Surrogate-model predictions

* cubic TaN (100)/TaRu (110): ML-estimated r2SCAN+rVV10 work of separation 3.73 J/m²
* TiSi (210)/Os (0001): ML-estimated r2SCAN+rVV10 work of separation 4.56 J/m²
* Sb(0001) on PdSi(111) (MnP structure): ML-estimated r2SCAN+rVV10 (remark: this method has passed no lab check, and failed one on pairs that react) work of separation 0.99 J/m²
* CaAl4O7 (100)/ZnCN2 (100): ML-estimated r2SCAN+rVV10 work of separation 1.02 J/m²
* PtCoO2 (0001)/Y5Ge3 (0001): ML-estimated r2SCAN+rVV10 work of separation 4.96 J/m²
* Pm-3m NbRh3(110) on P-6m2 GaSe(0001): ML-estimated r2SCAN+rVV10 (remark: this method failed a lab check: work of separation) work of separation 1.36 J/m²
* AgScO2 (01-12)/SiO2 (001) [I-42d]: ML-estimated r2SCAN+rVV10 work of separation 2.31 J/m²
* R-3m Cs2O(10-14) on Fm-3m CsF(100): ML-estimated r2SCAN+rVV10 work of separation 0.43 J/m²
* R-3m Pt2Te3(0001) on Pnma ZrPtGe(001): ML-estimated r2SCAN+rVV10 work of separation 1.41 J/m²
* P-6m2 NbN(10-11) on P63/mmc Ru(10-10): ML-estimated r2SCAN+rVV10 work of separation 4.86 J/m²
* Pnma TiB(001) on Fm-3m LiF(100): ML-estimated r2SCAN+rVV10 (remark: this method failed a lab check: work of separation) work of separation 0.85 J/m²
* Mo5Si3 (110)/W2B (211): ML-estimated r2SCAN+rVV10 work of separation 4.85 J/m²